* tetragonal Bi5GaCu4 in P4mm, tetragonal: ML-r2SCAN absorptance averaged over the solar spectrum in the opaque limit 27 %
* hexagonal Al2Pd4YSr in P-6m2, hexagonal: ML-r2SCAN absorptance averaged over the solar spectrum in the opaque limit 33 %
* Sr2AuSn3 in Cm: ML-r2SCAN absorptance averaged over the solar spectrum in the opaque limit 43 %
* hexagonal Zn4Au6Mg in P-6m2, hexagonal: ML-r2SCAN absorptance averaged over the solar spectrum in the opaque limit 20 %
* Mg4Pt7Sr6 in Im-3m: ML-r2SCAN absorptance averaged over the solar spectrum in the opaque limit 46 %
* Ni2IrZnC in P4/mmm: ML-r2SCAN absorptance averaged over the solar spectrum in the opaque limit 47 %
* hexagonal Pt5Si in P-62m, hexagonal: ML-r2SCAN absorptance averaged over the solar spectrum in the opaque limit 34 %
* orthorhombic Ni2AgY in Pmmn, orthorhombic: ML-r2SCAN absorptance averaged over the solar spectrum in the opaque limit 40 %
* trigonal HfZr3C2Ga2 in P3m1, trigonal: ML-r2SCAN absorptance averaged over the solar spectrum in the opaque limit 48 %
* orthorhombic Al4Mg3Y2 in Cmce, orthorhombic: ML-r2SCAN absorptance averaged over the solar spectrum in the opaque limit 34 %
* rhombohedral OsTiC2 in R-3m, rhombohedral: ML-r2SCAN absorptance averaged over the solar spectrum in the opaque limit 42 %
* orthorhombic CuTiYGe6 in Pmna, orthorhombic: ML-r2SCAN absorptance averaged over the solar spectrum in the opaque limit 38 %
* cubic SiRh2Zn in Fm-3m, cubic: ML-r2SCAN absorptance averaged over the solar spectrum in the opaque limit 48 %
* orthorhombic Sn2Cu4Tb3Ge2 in Immm, orthorhombic: ML-r2SCAN absorptance averaged over the solar spectrum in the opaque limit 50 %
* orthorhombic GaSi2Ni8Ge in Cmm2, orthorhombic: ML-r2SCAN absorptance averaged over the solar spectrum in the opaque limit 40 %
* hexagonal Co2Mo in P6_3/mmc, hexagonal: ML-r2SCAN absorptance averaged over the solar spectrum in the opaque limit 35 %